Output of a DFT surrogate for possibly hypothetical materials (not first-principles results):

| formula | symmetry | case | method | remark | result |
|---|---|---|---|---|---|
| crystalline ZrWN2 gate electrode on a-HfO2 | - | - | ML-r2SCAN | a learned potential made the glass; this method failed a lab check | effective work function (EWF) 4.4 eV |
| amorphous Al61Ga39 oxide | - | - | ML-r²SCAN+rVV10 | a learned potential made the glass | density (d) 4.0 g/cc |
| NaAuS2(210) slab | P4/mbm | - | ML-r2SCAN | - | surface energy γ 0.3 J m⁻² |
| NaNpTe2O8 | P-1 | - | ML-r2SCAN | without LO-TO splitting | highest optical phonon frequency at Γ 808 cm-1 |
| Cs2PbSi | I41cd | - | ML-r2SCAN | - | optical permittivity ε_opt 7.5 |
| PrCoPH | P4/nmm | (001) surface | ML-r2SCAN | - | surface energy γ 1.2 J m⁻² |
| Ca3CuZn3 | C2/m | - | ML-r2SCAN | - | estimated band-gap energy 0.0 eV |
| ZnGa2O4 | Pna21 | - | ML-r²SCANh | - | static dielectric constant 10 |